ML-r2SCAN+rVV10 gives the Mg(0001)–ML Bi₂Se₃ interface an ideal work of separation (unrelaxed) of 2.07 J m-2.
ML-r2SCAN+rVV10 predicts that the Cu(111)–ML PdSe₂ interface has an ideal work of separation (unrelaxed) of 1.87 J m-2.
ML-r2SCAN+rVV10 gives the Pd(111)–ML Bi₂Se₃ interface an ideal work of separation (unrelaxed) of 1.56 J m-2.
ML-r2SCAN+rVV10 predicts that the Mg(101̄0)–ML ZrSe₂ interface has an ideal work of separation (unrelaxed) of 0.80 J m-2.